Neural-network predictions for possibly hypothetical materials (not first-principles results):

compound, space group, theory, constant-volume specific heat capacity at 298 K [J g⁻¹ K⁻¹]
Si2BAs, No. 122, ML-r²SCAN, 0.53
strontium niobium oxide (SrNb4O11), No. 182, ML-r²SCAN, 0.48